Machine-learning estimates, not calculations

| compound | symmetry | case | theory | binding energy (positive if they attract) (between neutral defects) [eV] |
|---|---|---|---|---|
| β-Si3N4 | - | Li_Si-Nb_Si pair | surrogate HSE06 | 3.73 |
| HfZrO4 | Pc | Mg-on-Zr substitution next to a single Zr interstitial, an ordered alloy | surrogate HSE06 | 8.02 |